CaGa4Y [P-31m, trigonal] by ML-DFT (r2SCAN) → resistivity at 300 K 35.8 μΩ cm
As17Nb2Te7Ti21 [P42/nnm, tetragonal] by ML-DFT (r2SCAN) → resistivity at 300 K 81 μΩ cm